Estimates from a network trained on simulations for known or invented materials.

compound; symmetry; case; method; remark; result
Na2GaAlO4; P2/m; -; ML-r²SCAN; -; effective mass of electrons 0.39 m0
K2YNpTe2S2; Cm; Np on Y's site; ML-HSE; further charges may be stable; acceptor ionization energy (0/-1) 1.07 eV